{"compound": "ordered Cs0.5Na0.5Se", "space_group": "No. 26", "system": "(001) facet", "method": "ML-r²SCAN+rVV10", "ionization energy [eV]": 2.9}
{"compound": "K2Zn2ZrS5", "space_group": "Cmc21", "system": "(110) surface", "method": "ML-r²SCAN", "ionization energy [eV]": 4.9}
{"compound": "PaIrS4", "space_group": "No. 66", "system": "(001) facet", "method": "ML-r²SCAN+rVV10", "ionization energy [eV]": 5.9}
{"compound": "Rb18Cr14Ir3O36", "space_group": "No. 8", "system": "(100) facet", "method": "ML-r²SCAN", "ionization energy [eV]": 1.3}